Estimates, from a fitted model

ML-estimated ion-clamped dielectric constant
CdBi₂Te₄ | 24.6
Rb₀.₀₈Li₀.₉₂F | 1.89
Pb0.12Sn0.88Te (Fm-3m) | 45.5
NiMgF₄ | 2.00
Gd₃Li₅O₇ | 3.81
KC3 | 2.81
YbCrS₃ | 10.2
Al₀.₅₇₆Zn₀.₀₆₄In₀.₁₃Ga₀.₂₃N | 4.60